Machine-learning estimates, not calculations

| compound | theory | ideal work of separation (W_sep) [J m-2] |
|---|---|---|
| rutile RuO2(110)/MAX-phase Zr2InN(10-10) interface | estimated r²SCAN+rVV10 | 2.9 |